# Machine-learning estimates for possibly hypothetical materials

According to ML-r²SCAN+rVV10 with HSE06 band edges, BiOBr(001) on an AgInO2(01-12) substrate has a valence-band offset (BiOBr minus AgInO2) of -1.88 eV.